## Ga-doped hcp-Co at 600 K
ML-r2SCAN results
ΔG_seg at grain boundaries: -0.17 eV

## solid solution of zirconium in nickel at a temperature of 650 K
ML-r2SCAN results
ΔG_seg at grain boundaries: -1.13 eV